Estimated by a model fitted to DFT

According to ML-HSE06, the +3 state of interstitially diffusing Re in α-quartz SiO2 has a kinetic barrier to long-range diffusion of 1.35 eV.

According to ML-predicted HSE06, the Cl interstitial carrying total charge 0 in C in Fd-3m (diamond-cubic) has a long-range migration barrier of 1.92 eV.

According to ML-predicted HSE06, C(i) in charge state +2 in ZnSe (zinc-blende) has a long-range migration barrier of 1 eV.

At the ML-HSE06 level, hafnium migration by the interstitial mechanism in LiTaO3 in R3c (rhombohedral, charge +4) shows a kinetic barrier to long-range diffusion of 3.48 eV.

According to estimated HSE06, Cr migration by the interstitial mechanism in Si in Fd-3m (diamond-cubic, charge +1) has a migration enthalpy of 0.85 eV.

At the ML-estimated r2SCAN level, Cr migration by the vacancy mechanism in SiC in P63mc (4H, on Si's site, paired with a vacancy of Si, charge -2) shows a migration barrier of 3.66 eV.

According to surrogate r2SCAN, N on P moving with a neighbouring V_P in the +1 charge state in GaP in F-43m (zinc-blende) has a migration barrier of 2.68 eV.

According to ML-estimated r2SCAN, vacancy-assisted I on O sites (with V_O) in the +3 charge state in HfO2 in P21/c (monoclinic) has a rate-limiting migration barrier of 2.71 eV.

According to surrogate r2SCAN, B on Zr moving with a neighbouring V_Zr in charge state -5 in ZrO2 in P21/c (monoclinic) has a migration enthalpy of 2.42 eV.

According to ML-HSE06, the +1 state of vacancy-mediated S_Te (V_Te partner) in ZnTe (zinc-blende) has a migration barrier of 1.77 eV.

At the surrogate r2SCAN level, interstitial Re carrying total charge +1 in bulk 2H-WSe2 shows a migration barrier of 1.59 eV.

According to ML-r2SCAN, Au atom at an interstitial site, q = +1 in orthorhombic YF3 has a migration barrier of 1.18 eV.